Surrogate-model predictions

ML-DFT-HSE06 predicts that a defect pair of fluorine incorporated on the oxygen sublattice and sodium incorporated on the aluminum sublattice in θ-aluminum oxide in C2/m, No. 12 has a binding energy (positive if they attract) (between neutral defects) of 6.66 eV.
ML-predicted DFT-HSE06 predicts that a defect pair of carbon incorporated on the oxygen sublattice and manganese incorporated on the zinc sublattice in B4 zinc(II) oxide (remark: shallow levels aren't counted) has a transition level above valence band (+2/+1) of 0.78 eV.
surrogate DFT-HSE06 predicts that a defect pair of fluorine in an interstitial position and a native gallium interstitial in α-gallium(III) nitride has a binding energy (positive if they attract) (F_i(-1) + Ga_i(+1) → F_i–Ga_i(0)) of 1.11 eV.
ML-DFT-HSE06 gives a defect pair of gallium incorporated on the calcium sublattice and lithium in an interstitial position in fluorite calcium fluoride a binding energy (positive if they attract) (Ga_Ca(+1) + Li_i(+1) → Ga_Ca–Li_i(+2)) of -0.06 eV.
ML-predicted DFT-HSE06 gives a defect pair of substitutional selenium and manganese in an interstitial position in c-silicon a binding energy (positive if they attract) (Se_Si(0) + Mn_i(0) → Se_Si–Mn_i(0)) of 1.05 eV.
ML-predicted DFT-r2SCAN gives interstitial calcium (Ca_i) diffusion in ordered ferroelectric HZO in Pc, No. 7 (charge state +2) a migration barrier of 2.1 eV.
surrogate DFT-HSE06 gives a defect pair of chlorine incorporated on the oxygen sublattice and tin incorporated on the lanthanum sublattice in A-lanthana (remark: shallow levels aren't counted) a transition level above valence band (+4/+2) of 0.38 eV.
ML-predicted DFT-HSE06 gives Li on Si's site next to Mg on Si's site in β-Si3N4 in P63/m (remark: shallow levels aren't counted) a transition level above valence band (+1/0) of 0.36 eV.